Learned estimates of DFT results for real and hypothetical materials (not calculations).

formula  symmetry  system  method  remark  result
BaMgAu4Sn2  R-3m  -  ML-r2SCAN, quasi-harmonic to first order  -  r²SCAN orientation-averaged coefficient of linear thermal expansion at 300 K 20 ppm/K
EuTiP2  R-3m  -  ML-DFT-r2SCAN  -  bulk modulus 88 GPa
Ba2B4Se13  P2_1/c  nitrogen replacing selenium (N_Se)  ML-r2SCAN with HSE06 band edges  further charges may be stable  (0/-) acceptor level above the valence band 0.8 eV
(100) MgIn2SiP4 surface  I-4  -  ML-r2SCAN+rVV10  -  valence band maximum below the vacuum level 5.3 eV
N2ORu  P21/m  -  ML-DFT-r2SCAN  -  bulk modulus 61 GPa
Ga0.875Al0.125As/gallium arsenide heterojunction on GaP(001)  -  -  ML-HSE06+SOC  this method failed a lab check  VBO (first layer relative to the second layer) -0.1 eV
Ti5Nb5As4Au4  I422  -  ML-r2SCAN+rVV10  -  estimated electronic band gap 0.0 eV
RbKPoSe4  Cm  -  ML-r2SCAN+rVV10 and PBEsol+U  -  static dielectric constant κ 14
glassy SnO2-ZrO2-Ga2O3 (26.9 mol% ZrO2 and 3.6 mol% Ga2O3, balance SnO2)  -  -  ML-DFT-r2SCAN  a learned potential made the glass  static dielectric constant 16
NiIn3  Cm  -  ML-DFT-r2SCAN  -  bulk modulus 72 GPa
Sc  Im-3m  dilute In solute  ML-DFT-r2SCAN  -  ΔH_sol (elemental solute reference) -1.3 eV
Ba5O2  R-3m  -  ML-DFT-r2SCAN  -  formation energy from the elements -1.5 eV/atom
ordered Mg0.5Zn0.5Se  P-4m2  ruthenium replacing magnesium (Ru_Mg)  ML-r2SCAN+rVV10 with HSE06 band edges  further charges may be stable  (+/0) donor level above the valence band 1.0 eV
Hf2Nb9Tc  Pmma  -  ML-DFT-r2SCAN  -  estimated electronic band gap 0.0 eV
KSn4As5  R32  -  ML-r2SCAN+rVV10  -  estimated electronic band gap 0.6 eV
aluminium antimonide (AlSb)  Pm-3m  (210) slab  ML-r2SCAN+rVV10  -  E_vac − EF 4.6 eV
amorphous Ga37Sn18Se45  -  -  ML-r2SCAN with HSE06's shift  a learned potential made the glass; this method failed a lab check  estimated Tauc gap 0.9 eV
cubic ruthenium aluminide (100)/trigonal aluminum phosphate (0001)  -  -  ML-r2SCAN+rVV10 with HSE06 band edges  this method failed a lab check  barrier height ΦBn 3.1 eV
(11-20) Na2MgZn3P2O10 surface  P6_3mc  -  ML-r2SCAN+rVV10  -  valence band maximum below the vacuum level 5.6 eV
KTlSnS3  C2/m  -  ML-r2SCAN+rVV10  -  average electron effective mass 0.8 m₀
(001) Ni7Ge3 surface  C2/m  -  ML-DFT-r2SCAN  -  E_vac − EF 4.7 eV
(11-2) Y2Ta2C3 surface  C2/m  -  ML-vdW-DF3-opt2  -  E_vac − EF 3.5 eV
Ga2SnGeP2N2  P-1  -  ML-DFT-r2SCAN  -  average electron effective mass 0.4 m₀
(210) ZrVAs surface  Pnma  -  ML-RPBE  -  RPBE ΔE_ads(*H) -1.0 eV